# Machine-learning estimates for known or invented materials

ML-HSE06 predicts that the (10-12) surface of ZnCoMoO6 (P-31c) (from the bulk band edges) has an ionization energy of 8.36 eV.

ML-r2SCAN+rVV10 predicts that monolayer GeSe on Sn(100) has a unrelaxed work of separation of 0.52 J/m².

ML-r2SCAN+rVV10 predicts that AgPdLa2Sb4 (P-4m2, #115) has a bulk modulus of 73 GPa.

ML-r²SCAN gives Nb6CrRh (I4/mmm) an estimated band gap of 0.00 eV.

ML-r2SCAN+rVV10 with HSE06 band edges gives the CuGaS2(110)/Ba2MgWO6(110) interface a valence offset (film less substrate) of 2.47 eV.

ML-r2SCAN+rVV10 predicts that a-Bi0.61W0.39O1.44N0.43 (remark: a learned potential made the glass) has a Young's modulus of 51.5 GPa.

ML-r²SCAN gives crystalline YOs on a-HfO2 (remark: a learned potential made the glass) a unrelaxed work of separation of 3.90 J/m².

ML-r²SCAN gives a dilute Ca solute in Au a heat of solution from its element of -2.10 eV.